Estimates for ideal, clean interfaces

At the ML-estimated r2SCAN+rVV10 level, the tetragonal CdSnP2(100)/NaCl-type KH(100) interface shows an ideal work of separation of 0.59 J/m².
At the ML-estimated r2SCAN+rVV10 level, the cubic Cu3Au(100)/cubic MgAg(100) interface shows an ideal work of separation of 2.47 J/m².
At the ML-estimated r2SCAN+rVV10 level, the γ-KNO3(11-20)/monoclinic Y2S3(10-1) interface shows an ideal work of separation of 0.62 J/m².
According to ML-estimated r2SCAN+rVV10, P-3m1 Ti2O(01-11) on P-1 Mg2V2O7(001) (remark: this method failed a lab check: work of separation) has an ideal work of separation of 2.42 J/m².